Q: What does ML-r2SCAN+rVV10 give for RaMn2O3 (space group Pcca) (remark: without LO-TO splitting)?
A: The highest zone-center phonon is 573 cm⁻¹.

Task: estimate the ML-r2SCAN meta-GGA result for a neutral barium monovacancy in Li2Ba3Ge3O10 (space group C2/c, no. 15) (Ba-rich conditions).
Answer: formation energy 10.39 eV

Q: What does ML-r2SCAN+rVV10 give for RaHCl2 (space group C2/m, no. 12)?
A: The hole mass is 3.23 m_e.

Q: What does ML-r2SCAN meta-GGA give for one mercury and one gold atom with their lattice sites swapped in AuHg3Zn (space group Cmce, no. 64) (charge: 0)?
A: The energy to exchange two nearby atoms is 0.17 eV.

Q: What does ML-r2SCAN meta-GGA give for one iron and one germanium atom with their lattice sites swapped in Fe4Ti6LaGe3 (space group R-3, no. 148) (charge: 0)?
A: The energy to exchange two nearby atoms is 0.75 eV.

Task: estimate the ML-r2SCAN meta-GGA result for HfO2 with a crystalline Al3Ta metal gate (remark: a learned potential made the glass).
Answer: unrelaxed work of separation 2.14 J/m²

Q: What does ML-r2SCAN meta-GGA give for Pd4Ni4SeS3 (space group P4/mmm, no. 123)?
A: The shear modulus is 36.1 GPa.

Q: What does ML-r2SCAN with HSE06 band edges give for Sr on Sc's site in Sr2ScGaO5 (space group Ima2) (remark: further charges may be stable)?
A: The transition level above valence band (0/-1) is 1.08 eV.

Q: What does ML-r2SCAN with HSE06 band edges give for the 4H-SiC(000-1)/Zr6FeAl2 interface (remark: this method failed a lab check)?
A: The electron barrier is 1.31 eV.

Q: What does ML-r2SCAN meta-GGA give for the Si(111)/Cu3Se2 interface?
A: The interface energy is 0.21 J/m².

Q: What does ML-r2SCAN+rVV10 with HSE06 band edges give for an Ag(001) coating on NaF(001) (rock salt structure)?
A: The electron barrier is 3.99 eV.

Q: What does ML-r2SCAN meta-GGA give for the (10-11) surface of Y2Pt3Si (space group P63/mmc)?
A: The work function is 3.13 eV.

Task: estimate the ML-r2SCAN+rVV10 result for ML PtS2/IrO2(110).
Answer: unrelaxed work of separation 0.52 J/m²

Task: estimate the ML-r2SCAN+D4 result for Zr2UCa3N6 (space group P6_3/mmc, no. 194).
Answer: bulk modulus 165 GPa

Task: estimate the ML-r2SCAN with HSE06 band edges result for Tl on Si's site in Y2SiO5 (space group C2/c) (in the growth that favours it most) (remark: further charges may be stable).
Answer: formation energy with Fermi level in mid gap 1.95 eV

Task: estimate the ML-r2SCAN meta-GGA result for NbHf2Sc3P6 (space group C2/m, no. 12).
Answer: formation energy -1.45 eV per atom